Machine-learning estimates, not calculations

* Pt (platinum), migration of the Ga_Pt–V_Pt pair: ML-estimated r²SCAN migration barrier 1.2 eV
* GaP (F-43m), F migration by the vacancy mechanism, zinc-blende, on P's site, paired with a vacancy of P, charge -1: surrogate HSE migration barrier 2.72 eV
* 4H-silicon carbide, migration of the Na_Si–V_Si pair, q = +1: estimated r²SCAN migration barrier 4.74 eV
* YF3 (Pnma), Se migration by the interstitial mechanism, orthorhombic, charge +2: ML-predicted HSE migration barrier 1.28 eV
* CoSi2 (Fm-3m), Ru migration by the vacancy mechanism, fluorite-type, on Si's site, paired with a vacancy of Si: ML-r²SCAN migration barrier 2.02 eV
* TiN (titanium nitride), migration of the Pt_N–V_N pair: surrogate r²SCAN migration barrier 3.64 eV
* monoclinic zirconia, interstitial vanadium diffusion, q = +3: estimated r²SCAN migration barrier 2.4 eV
* diamond-cubic carbon, Ag_i migration, q = -1: estimated r²SCAN migration barrier 5.3 eV
* AlAs (F-43m), Ga migration by the interstitial mechanism, zinc-blende, charge +1: surrogate HSE migration barrier 1.24 eV
* ZrSiO4 (I41/amd), Fe migration by the interstitial mechanism, zircon-type, charge +1: ML-predicted HSE migration barrier 0.43 eV
* SnO2 (P42/mnm), Zr migration by the interstitial mechanism, rutile, charge +2: ML-estimated HSE migration barrier 1.42 eV
* CdTe (F-43m), Au migration by the interstitial mechanism, zinc-blende, charge -1: ML-estimated r²SCAN migration barrier 0.69 eV
* wurtzite beryllium oxide, migration of the Sc_Be–V_Be pair, q = -1: ML-estimated r²SCAN migration barrier 2.32 eV
* θ-alumina, Mo_i migration, q = 0: ML-predicted r²SCAN migration barrier 0.52 eV
* ZnS (F-43m), La migration by the interstitial mechanism, zinc-blende, charge +3: estimated r²SCAN migration barrier 1.29 eV
* Si (silicon), In_i migration, q = +3: ML-r²SCAN migration barrier 1.36 eV